Estimates from a network trained on simulations for possibly hypothetical materials:

ML-r2SCAN, quasi-harmonic to first order run on Zr2Mg3O7 in Cmcm finished: mean linear thermal expansion at 300 K by r2SCAN = 10.0 10⁻⁶/K
ML-DFT (r2SCAN) run on NdB3Ba2 in C2/m, (1 1 -3) face finished: surface energy = 0.42 J/m²
ML-DFT (r2SCAN) run on Ti3Fe4Co2P12 in P-62c finished: formation energy = -0.61 eV per atom
ML-r2SCAN+rVV10 run on interface between Pt3Sn (111) and YAlO3 (001) (remark: this method failed a lab check) finished: work of separation = 1.32 J/m²
ML-DFT (r2SCAN) run on RhPd2Bi3Sc in Pmc2_1 finished: plasma frequency = 3.17 eV
ML-r2SCAN, quasi-harmonic to first order run on Co4AlSc in F-43m finished: mean linear thermal expansion at 300 K by r2SCAN = 12.8 10⁻⁶/K
ML-r2SCAN+rVV10 run on Pd(001) on IrSi(010) (MnP structure) (remark: this method failed a lab check) finished: work of separation = 4.16 J/m²
ML-DFT (r2SCAN) run on Mg9IBr2N5 in P6_3/mmc, (21-30) face finished: ionization energy = 4.27 eV
ML-HSE06 with spin–orbit coupling run on interface of Al0.875Ga0.125P0.6875Sb0.3125 with Ge, (001) orientation, at the in-plane lattice constant of GaAs (remark: this method failed a lab check) finished: hole barrier from the first layer into the second = -0.80 eV
ML-r2SCAN+U run on Ta2CrVO7 in Cm finished: shear modulus = 80 GPa
ML-r2SCAN+rVV10 run on ZrCdSr2Se5 in Pnma finished: electron effective mass = 0.76 electron masses
ML-r2SCAN+rVV10 run on lead(II) oxide in Fm-3m, (2 1 1) face, from the bulk band edges finished: ionization energy = 4.44 eV
ML-HSE06 with spin–orbit coupling run on interface of InxAl1−xAs (x = 0.5625) with CdS1−xTex (x = 0.125), (001) orientation, at the in-plane lattice constant of AlAs0.25Sb0.75 (remark: this method failed a lab check) finished: hole barrier from the first layer into the second = 0.74 eV
ML-DFT (r2SCAN) run on lanthanum borate in C2/m finished: shear modulus = 55 GPa
ML-r2SCAN+rVV10 with HSE06 band edges run on PtTe2 monolayer contacted by Zn (0001) (remark: this method failed a lab check) finished: electron barrier = 0.60 eV
an ML model of a dielectric-dependent hybrid with spin–orbit coupling run on interface of YxBi1−xLuO3 (x = 0.5) with BaSnO3, (001) orientation, at the in-plane lattice constant of LaLuO3 (remark: this method failed a lab check) finished: hole barrier from the first layer into the second = 1.39 eV
ML-HSE06 with spin–orbit coupling run on interface of Ge with InxGa1−xP (x = 0.4375), (001) orientation, at the in-plane lattice constant of GaAs0.125P0.875 (remark: this method failed a lab check) finished: hole barrier from the first layer into the second = 1.08 eV
ML-DFT (r2SCAN) run on Ga2InLa in I-4m2 finished: predicted band gap = 0.00 eV
ML-DFT (r2SCAN) run on CaBa2B18 in P4/mmm finished: formation energy = -0.50 eV per atom
ML-DFT (r2SCAN) run on Al3Mg2LuO8 in P2_1/c finished: electronic permittivity by r2SCAN = 3.03
ML-r2SCAN+rVV10 run on 34.2La2O3–45.6HfO2–18.8PbO–1.3SiO2 glass (mol%) (remark: a learned potential made the glass) finished: formation energy = -3.45 eV/atom
ML-DFT (r2SCAN) run on IrHf2N2 in I4/mmm finished: plasma frequency = 5.29 eV
ML-r2SCAN+rVV10 run on NaVSe2 in P21/m, (001) surface, from the bulk band edges finished: ionization energy = 2.70 eV
ML-r2SCAN+rVV10 run on Ge10S81Pb9 glass (remark: a learned potential made the glass) finished: formation energy = -0.04 eV/atom